The numbers that follow are not calculations or measurements: all are machine-learned estimates of what the specified method would give. Some random noise has been added.

In surrogate r²SCAN, the minimum segregation energy (interface minus semiconductor interior, at the most favourable site) associated with the Ga_Ge substitutional defect at the interface of Ge(100) with an overlayer of CaGe (remark: an idealized interface) is -0.26 eV.
The surrogate r2SCAN+rVV10 data give the relaxed film-substrate work of separation for TaN-terminated Ta<sub>2</sub>N(11-21) coated with Mo(110), with B at 10.8 atoms per nm² at the boundary (remark: this method has passed no lab check, and failed one on pairs that react) as about 4.9 J/m2.
Within the surrogate HSE approximation, the E$_b$ (positive = bound) for neutral pair from neutral constituents for a silver atom occupying a tungsten lattice site adjacent to a zirconium atom occupying a tungsten lattice site in 2H-WSe$_2$ (P6$_3$/mmc) takes the value 0.8 eV.
The entry for H on Ge's site next to interstitial O in diamond-cubic Ge (Fd-3m) records the surrogate HSE pairing energy (neutral pair from neutral constituents, positive means attraction) as 1.5 eV.
The table lists the surrogate r2SCAN+rVV10 work of separation for a layer of Sn(100) on a substrate of B-terminated ZrB<sub>2</sub>(0001) with Cl at an areal density of 3.5 nm^-2 sandwiched between them (remark: this method has passed no lab check, and failed one on pairs that react) as about 1.55 J/m2.
For TiN(001) on baddeleyite-type HfO<sub>2</sub>(111) with S impurities at 9.2e14 cm⁻² where the two meet (remark: this method failed a lab check: a work of adhesion's change between two substrates), the surrogate r2SCAN+rVV10 work of separation (relaxed separated slabs minus the joined interface, per unit area, with the impurity on its preferred side) is 0.4 J/m2.
In surrogate r²SCAN, the interface segregation energy associated with an extra Mn atom between lattice sites at the junction of Ti<sub>2</sub>AlC and SiGe(100) (remark: an idealized interface) is about -2.78 eV.
In the surrogate r²SCAN description of Pt at an interstitial site at the junction of TaNi<sub>2</sub> and Si(111) (remark: an idealized interface), the solute segregation energy (energy with the dopant at its preferred interface site less that with it in the semiconductor) is -1.77 eV.
